Machine-learning estimates, not calculations

1. LaMg (110) (Pm-3m) with a Pt2Ge3 (001) (Pnma) overlayer: ML-r2SCAN+rVV10 separation work 2.68 J m-2
2. PbS (100) (Fm-3m) with a CoF2 (100) (P42/mnm) overlayer: ML-r2SCAN+rVV10 separation work 0.35 J m-2
3. IrGe (001) (Pnma) with a LaMg3 (100) (Fm-3m) overlayer: ML-r2SCAN+rVV10 separation work 2.91 J m-2
4. Fm-3m ThGe(100) on Fm-3m Rh(100): ML-r2SCAN+rVV10 separation work 4.1 J m-2
5. As2Te3 (001) (C2/m) with a Cu (110) (Fm-3m) overlayer: ML-r2SCAN+rVV10 (remark: this method failed a lab check: work of separation) separation work 1.64 J m-2
6. ScNiSb (110) (F-43m) with a HoHg (100) (Pm-3m) overlayer: ML-r2SCAN+rVV10 (remark: this method failed a lab check: work of separation) separation work 2.44 J m-2
7. P63/mmc Os(0001) on I4/mmm Na4OI2(001): ML-r2SCAN+rVV10 (remark: this method failed a lab check: work of separation) separation work 0.53 J m-2
8. LiPd (10-10) (P-6m2) with a Ti3AlC (100) (Pm-3m) overlayer: ML-r2SCAN+rVV10 separation work 3.34 J m-2
9. Y (0001) in contact with Re-ended ReB2 (0001) (rhenium diboride type): ML-r2SCAN+rVV10 (remark: this method has passed no lab check, and failed one on pairs that react) ideal work of separation (W_sep) 3.48 J m-2
10. MnPt (110) (P4/mmm) with a ThTe (111) (Pm-3m) overlayer: ML-r2SCAN+rVV10 separation work 2.79 J m-2
11. Hf (10-11) (P63/mmc) with a TiSi (001) (Pnma) overlayer: ML-r2SCAN+rVV10 separation work 3.58 J m-2
12. TmIn3 (110) (Pm-3m) with a NiSb (10-11) (P63/mmc) overlayer: ML-r2SCAN+rVV10 separation work 2.3 J m-2
13. Ru (0001) (P63/mmc) with a Pa (101) (I4/mmm) overlayer: ML-r2SCAN+rVV10 separation work 5.72 J m-2
14. CuI (0001)B (P63mc) with a Ge4As2Te7 (0001) (R-3m) overlayer: ML-r2SCAN+rVV10 separation work 0.23 J m-2
15. TmAu (110) (Pm-3m) with a Nb (100) (Im-3m) overlayer: ML-r2SCAN+rVV10 separation work 2.88 J m-2
16. Fd-3m HfMo2(111) on I41/amd Sn(101): ML-r2SCAN+rVV10 separation work 3.67 J m-2